Estimates, from a fitted model

For each compound: ML-estimated polycrystalline shear modulus [GPa]; ML-estimated formation energy [eV/atom]; ML-estimated thermal conductivity [W/(m K)]
Li₇Mg₃Zr₂F₂₁ | 41 -3.65 2.5
CaP₂F₁₂ | 10 -3.09 1.5
SrHfAs₂O₈ | 39 -2.49 3.1
HfRh₄Si₈ | 90 -0.66 6.6
ZnTiPd₂N₂ | 69 -0.63 3.8
Zr2Cr | 29 -0.04 9
Cl₀.₇Ta₀.₃ | 18 -1.40 2.9
tricalcium diarsenide (Ca₃As₂) | 25 -1.28 2.8
cobalt(II) hydride (CoH₂) | 67 0.03 25
SrSi₃ [P6₃/mmc] | 38 -0.29 10
CuBiS | 14 -0.20 1.1
Gd₄Ti₃Ge₃O₁₈ | 68 -3.10 2.3
Na₃Al₂F₉ | 31 -3.60 4.0
TaIn0.08C0.92 | 170 -0.67 21
NbAlTe₂O₈ [P2₁/c] | 43 -2.10 1.6
Mo₃N₄ | 160 -0.44 19